ML-DFT-r2SCAN gives Nd2TiO5 in C2/c a cohesive energy per atom of 6.98 eV/atom.
ML-DFT-r2SCAN predicts that Fe$_2$YSi in No. 194 has a cohesive energy per atom of 4.87 eV/atom.
ML-DFT-r2SCAN gives Zr5Sc3Al2C5N5 in P2/m a cohesive energy per atom of 6.83 eV/atom.
ML-DFT-r2SCAN predicts that SnZn$_{12}$AlMg$_{16}$ in No. 148 has a cohesive energy per atom of 1.80 eV/atom.
ML-DFT-r2SCAN gives ordered Ni$_3$Sn$_{0.5}$Ge$_{0.5}$ in No. 123 a cohesive energy per atom of 4.54 eV/atom.
ML-DFT-r2SCAN predicts that RhY$_{11}$Ba in No. 25 has a cohesive energy per atom of 4.14 eV/atom.
ML-DFT-r2SCAN gives Ti3ZnIn2 in P4/mmm a cohesive energy per atom of 3.65 eV/atom.
ML-DFT-r2SCAN gives VTi$_2$NiN$_5$ in No. 8 a cohesive energy per atom of 5.79 eV/atom.
ML-r2SCAN+rVV10 gives SbCl$_3$N$_2$ in No. 82 a cohesive energy per atom of 3.07 eV/atom.
ML-DFT-r2SCAN predicts that OsCoGd$_{12}$Se$_{12}$S$_{12}$ in No. 1 has a cohesive energy per atom of 5.20 eV/atom.
ML-DFT-r2SCAN predicts that Ag$_2$SiO$_3$ in No. 139 has a cohesive energy per atom of 4.62 eV/atom.
ML-r2SCAN+rVV10 gives Rb$_2$Se$_3$ in No. 71 a cohesive energy per atom of 2.89 eV/atom.
ML-DFT-r2SCAN gives Cu$_5$SeS$_3$ in No. 225 a cohesive energy per atom of 3.60 eV/atom.
ML-r2SCAN+rVV10 gives In$_2$LaRbBr$_6$ in No. 146 a cohesive energy per atom of 3.48 eV/atom.
ML-DFT-r2SCAN gives Lu$_{14}$Si$_{19}$ in No. 167 a cohesive energy per atom of 5.20 eV/atom.
ML-DFT-r2SCAN gives Sc2AsSe in P4/mmm a cohesive energy per atom of 5.11 eV/atom.
ML-DFT-r2SCAN gives HfCuCa$_2$Se$_5$ in No. 36 a cohesive energy per atom of 4.52 eV/atom.
ML-DFT-r2SCAN gives V$_{31}$SO$_{32}$ in No. 107 a cohesive energy per atom of 6.03 eV/atom.
ML-DFT-r2SCAN gives Au$_4$Pd$_{15}$Mn in No. 123 a cohesive energy per atom of 4.06 eV/atom.
ML-r2SCAN+rVV10 gives MoB$_2$S$_4$ in No. 160 a cohesive energy per atom of 5.14 eV/atom.
ML-DFT-r2SCAN predicts that GaMg$_{16}$Ba$_2$ in No. 160 has a cohesive energy per atom of 1.86 eV/atom.
ML-DFT-r2SCAN predicts that Te$_6$NbMg in No. 69 has a cohesive energy per atom of 3.14 eV/atom.
ML-DFT-r2SCAN predicts that Ba2Rh4BiSb3 in P-4m2 has a cohesive energy per atom of 4.28 eV/atom.
ML-DFT-r2SCAN predicts that ZrCa$_2$Ce in No. 63 has a cohesive energy per atom of 3.27 eV/atom.
ML-r2SCAN+rVV10 gives Rh$_3$WB in No. 221 a cohesive energy per atom of 6.46 eV/atom.
ML-r2SCAN+rVV10 gives Zn3SiNi8S24 in C2/m a cohesive energy per atom of 3.86 eV/atom.
ML-r2SCAN+rVV10 gives ScAgKBr$_5$ in No. 15 a cohesive energy per atom of 3.49 eV/atom.
ML-r2SCAN+rVV10 gives HfGe$_{11}$TeSe$_{24}$ in No. 3 a cohesive energy per atom of 3.54 eV/atom.
ML-DFT-r2SCAN predicts that Y8Pd2Ga in C2/m has a cohesive energy per atom of 4.43 eV/atom.
ML-DFT-r2SCAN predicts that ordered Ba$_2$In$_{4.5}$Al$_{6.5}$ in No. 187 has a cohesive energy per atom of 3.14 eV/atom.
ML-DFT-r2SCAN predicts that Nb2Fe3Co in R-3m has a cohesive energy per atom of 5.33 eV/atom.
ML-DFT-r2SCAN predicts that RhSi$_3$P$_3$ in No. 1 has a cohesive energy per atom of 4.67 eV/atom.